## Na(110) [Im-3m] on LaCuOSe(101) [P4/nmm]
ML-r2SCAN+rVV10 results
remark: this method failed a lab check
work of separation (WoS): 0.69 J m-2

## PtZrP4 (space group P21/c)
ML-DFT (r2SCAN) results
estimated bandgap: 0.00 eV

## Sc6Tl9Te6MoSe8 (space group No. 163)
ML-DFT (r2SCAN) results
estimated bandgap: 0.44 eV

## Sc2CuAl3 (20-21) surface (space group No. 191)
ML-DFT (r2SCAN) results
surface energy: 1.53 J m-2

## a-Ge26Si12Sb8Se54
ML-r2SCAN+D3 results
remark: a learned potential made the glass
estimated bandgap without tail states: 1.62 eV

## NbB in contact with 6H-SiC(000-1)
ML-r2SCAN with HSE06 band edges results
remark: this method failed a lab check
n-type Schottky barrier height: 1.35 eV

## SrAl2Te4 (space group No. 97), Sr(Te) defect
ML-DD-RSH-CAM results
remark: further charges may be stable
trap level Et − Ev (0/−1): 2.27 eV

## MnAl(201) [P4/mmm] contact on InGaAs2(112) [P-4m2] [zincblende (110)]
ML-r2SCAN+rVV10 with HSE06 band edges results
remark: this method failed a lab check
n-type Schottky barrier height: -0.06 eV

## Sr(BF4)F (space group C2/c)
ML-hybrid DFT (HSE06) results
ε∞: 1.86

## LuOBr (space group Pmmn)
ML-r2SCAN+U+rVV10 and HSE06 results
ε∞: 3.51

## Lu2O3(110) [Ia-3] covered by BaHI(001) [P4/nmm]
ML-r2SCAN+rVV10 with HSE06 band edges results
VBO (BaHI − Lu2O3): 0.37 eV

## Si1−xGex (x = 0.9375)/Si1−xGex (x = 0.25), coherently strained to (001)-oriented Si
ML-HSE06+SOC results
remark: this method failed a lab check
CBO (Si0.75Ge0.25 − Si0.0625Ge0.9375): -0.28 eV